Rough figures, taken from calculations and perturbed at random

| compound | case | functional | association energy (isolated defects minus complex) for E_F at midgap [eV] |
|---|---|---|---|
| ferroelectric orthorhombic HfO2 | complex formed by a Zr atom occupying a Hf lattice site and a Mg atom occupying a Hf lattice site | approximate HSE06 hybrid DFT | 0.04 |